# Neural-network predictions for known or invented materials (not simulated directly)

We ran ML-r²SCAN with HSE06 band edges on a Zr2Si/α-Ga2O3(0001) stack (remark: this method failed a lab check) and found that its electron barrier height is 0.0 eV. When MoB on GaN(0001) is calculated with ML-r²SCAN with HSE06 band edges (remark: this method failed a lab check), the electron barrier height is 1.3 eV. When a TiB/ZnO(0001) stack is calculated with ML-r²SCAN with HSE06 band edges (remark: this method failed a lab check), the electron barrier height is -0.6 eV. We ran ML-r²SCAN with HSE06 band edges on a RhGa/CdZnTe2(110) stack (remark: this method failed a lab check) and found that its electron barrier height is 0.6 eV. We ran ML-r²SCAN with HSE06 band edges on a LaSi2/ZnO(000-1) stack (remark: this method failed a lab check) and found that its electron barrier height is -0.1 eV. When a Ni2Ge/AlN(0001) stack is calculated with ML-r²SCAN with HSE06 band edges (remark: this method failed a lab check), the electron barrier height is 2.5 eV. When a Sc3RuC4/CdS(0001) stack is calculated with ML-r²SCAN with HSE06 band edges (remark: this method failed a lab check), the electron barrier height is -0.3 eV. When a Ti2N/AlGaSb2(110) stack is calculated with ML-r²SCAN with HSE06 band edges (remark: this method failed a lab check), the electron barrier height is 0.4 eV. We ran ML-r²SCAN with HSE06 band edges on Ti2AlN on diamond(110) (remark: this method failed a lab check) and found that its electron barrier height is 4.4 eV. We ran ML-r²SCAN with HSE06 band edges on a NbH2/Si(001) stack, with Zn segregation (remark: this method failed a lab check) and found that its electron barrier height is 0.4 eV. When a TaPd3/AlAs(001) stack is calculated with ML-r²SCAN with HSE06 band edges (remark: this method failed a lab check), the electron barrier height is 0.9 eV. When a ScGa2/Ge(001) stack is calculated with ML-r²SCAN with HSE06 band edges (remark: this method failed a lab check), the electron barrier height is 0.3 eV. We ran ML-r²SCAN with HSE06 band edges on an YPt3/AlGaAs2(001) stack (remark: this method failed a lab check) and found that its electron barrier height is 0.9 eV. When a PdBi2/6H-SiC(0001) stack is calculated with ML-r²SCAN with HSE06 band edges (remark: this method failed a lab check), the electron barrier height is 1.2 eV. We ran ML-r²SCAN with HSE06 band edges on ScP on BP(001) (remark: this method failed a lab check) and found that its electron barrier height is 1.0 eV. When a SrGe/ZnO(0001) stack is calculated with ML-r²SCAN with HSE06 band edges (remark: this method failed a lab check), the electron barrier height is -0.8 eV. We ran ML-r²SCAN with HSE06 band edges on Mo2N on GaN(000-1) (remark: this method failed a lab check) and found that its electron barrier height is 1.4 eV. We ran ML-r²SCAN with HSE06 band edges on a GdSi2/β-Ga2O3(-201) stack (remark: this method failed a lab check; 4f levels left out) and found that its electron barrier height is -0.2 eV. We ran ML-r²SCAN with HSE06 band edges on a Ti3Pd5/6H-SiC(000-1) stack (remark: this method failed a lab check) and found that its electron barrier height is 1.2 eV. We ran ML-r²SCAN with HSE06 band edges on a V2AlC/Si(001) stack (remark: this method failed a lab check) and found that its electron barrier height is 0.4 eV. When a ZrRu2/3C-SiC(001) stack is calculated with ML-r²SCAN with HSE06 band edges (remark: this method failed a lab check), the electron barrier height is 0.5 eV. We ran ML-r²SCAN with HSE06 band edges on TiSb on GaAs(001) (remark: this method failed a lab check) and found that its electron barrier height is 0.5 eV. When an YAg/ZnO(10-10) stack is calculated with ML-r²SCAN with HSE06 band edges (remark: this method failed a lab check), the electron barrier height is -0.3 eV. When a Fe2P/6H-SiC(0001) stack is calculated with ML-r²SCAN with HSE06 band edges (remark: this method failed a lab check), the electron barrier height is 0.8 eV.